Predictions of a model fitted to DFT for known or invented materials (not first-principles results)

CaZnPb [P63mc] was studied in ML-r2SCAN, where its formation enthalpy equals -0.48 eV/atom.
the Si0.40625Ge0.5625Sn0.03125/Ge0.96875Sn0.03125 interface, (001) orientation, at the in-plane lattice constant of Si0.125Ge0.875 was studied in ML-HSE06 + spin-orbit coupling (remark: this method failed a lab check), where its valence-band offset (Si0.40625Ge0.5625Sn0.03125 minus Ge0.96875Sn0.03125) equals -0.35 eV.